Surrogate-model predictions

{"formula": "hexagonal yttrium disilicide (101̄1) deposited on trigonal Ni₂In₃(0001)", "xc": "ML-r²SCAN+rVV10", "work of separation [J/m²]": 1.72}